Output of a DFT surrogate for materials that may not exist

With ML-r2SCAN, we obtain for Sc2NbZr9 (P4/mmm) a resistivity times mean free path along worst axis of 16.6 ×10⁻¹⁶ Ω m². Calculations on Ca₃PtNb₃ (#12) with ML-r2SCAN yield a resistivity times mean free path along worst axis of 61 ×10⁻¹⁶ Ω m². With ML-r2SCAN, we obtain for WTc₂Ge (#166) a resistivity times mean free path along worst axis of 16.0 ×10⁻¹⁶ Ω m². With ML-r2SCAN, we obtain for Zr2ZnP (P21/m) a resistivity times mean free path along worst axis of 33.0 ×10⁻¹⁶ Ω m². Calculations on CaAl₂ (#194) with ML-r2SCAN yield a resistivity times mean free path along worst axis of 17.9 ×10⁻¹⁶ Ω m². Calculations on V₂HgAs₄ (#12) with ML-r2SCAN yield a resistivity times mean free path along worst axis of 73 ×10⁻¹⁶ Ω m². With ML-r2SCAN, we obtain for Y₃PbZn₈ (#160) a resistivity times mean free path along worst axis of 26.3 ×10⁻¹⁶ Ω m². Calculations on Hf₂MnPt₉ (#123) with ML-r2SCAN yield a resistivity times mean free path along worst axis of 20.6 ×10⁻¹⁶ Ω m². Calculations on TiAuGa2 (P4/mmm) with ML-r2SCAN yield a resistivity times mean free path along worst axis of 14.4 ×10⁻¹⁶ Ω m². With ML-r2SCAN, we obtain for CaLu₂Co₉ (#166) a resistivity times mean free path along worst axis of 17.6 ×10⁻¹⁶ Ω m². With ML-r2SCAN, we obtain for CaLa₃Ni (#12) a resistivity times mean free path along worst axis of 43.3 ×10⁻¹⁶ Ω m². With ML-r2SCAN, we obtain for ordered Pd₇In₀.₅Al₀.₅ (#123) a resistivity times mean free path along worst axis of 11.1 ×10⁻¹⁶ Ω m². With ML-r2SCAN, we obtain for PdGe (palladium monogermanide) (#71) a resistivity times mean free path along worst axis of 18.3 ×10⁻¹⁶ Ω m². Calculations on Co₃Ni₃Sn₂ (#5) with ML-r2SCAN yield a resistivity times mean free path along worst axis of 18.2 ×10⁻¹⁶ Ω m². Calculations on Sr₃Au₃Al₂ (#63) with ML-r2SCAN yield a resistivity times mean free path along worst axis of 48.2 ×10⁻¹⁶ Ω m². Calculations on TiCo₅As (#123) with ML-r2SCAN yield a resistivity times mean free path along worst axis of 22.0 ×10⁻¹⁶ Ω m². With ML-r2SCAN, we obtain for Ta₂Rh₅Ge (#55) a resistivity times mean free path along worst axis of 27.1 ×10⁻¹⁶ Ω m². With ML-r2SCAN, we obtain for HfCrAl₅ (#123) a resistivity times mean free path along worst axis of 17.9 ×10⁻¹⁶ Ω m². Calculations on Nb₅Ru₆Al (#65) with ML-r2SCAN yield a resistivity times mean free path along worst axis of 19.4 ×10⁻¹⁶ Ω m². With ML-r2SCAN, we obtain for LiY₄Mg₈Ru₂ (#115) a resistivity times mean free path along worst axis of 27.9 ×10⁻¹⁶ Ω m². Calculations on CaYIr₂Ge₄ (#71) with ML-r2SCAN yield a resistivity times mean free path along worst axis of 46.8 ×10⁻¹⁶ Ω m². With ML-r2SCAN, we obtain for Y₇Au₂Te₂ (#44) a resistivity times mean free path along worst axis of 121 ×10⁻¹⁶ Ω m². With ML-r2SCAN, we obtain for Ba2Ni6ZnP (C2/m) a resistivity times mean free path along worst axis of 51 ×10⁻¹⁶ Ω m². With ML-r2SCAN, we obtain for CrZn₂Pd₆ (#69) a resistivity times mean free path along worst axis of 18.9 ×10⁻¹⁶ Ω m². Calculations on MgAu₅Al (#123) with ML-r2SCAN yield a resistivity times mean free path along worst axis of 10.8 ×10⁻¹⁶ Ω m². Calculations on MgPt4 (I4/m) with ML-r2SCAN yield a resistivity times mean free path along worst axis of 17.3 ×10⁻¹⁶ Ω m². Calculations on La₅Si₃ (#74) with ML-r2SCAN yield a resistivity times mean free path along worst axis of 52 ×10⁻¹⁶ Ω m². Calculations on HfTaMgAs (P63mc) with ML-r2SCAN yield a resistivity times mean free path along worst axis of 41.8 ×10⁻¹⁶ Ω m². Calculations on CrMn4Rh (C2) with ML-r2SCAN yield a resistivity times mean free path along worst axis of 36.7 ×10⁻¹⁶ Ω m². Calculations on ScBe₆GaRu₃ (#160) with ML-r2SCAN yield a resistivity times mean free path along worst axis of 21.3 ×10⁻¹⁶ Ω m². With ML-r2SCAN, we obtain for Sr4AlSn3 (Pmm2) a resistivity times mean free path along worst axis of 386 ×10⁻¹⁶ Ω m². Calculations on Sr₂SnPt₃Au₄ (#115) with ML-r2SCAN yield a resistivity times mean free path along worst axis of 34.8 ×10⁻¹⁶ Ω m².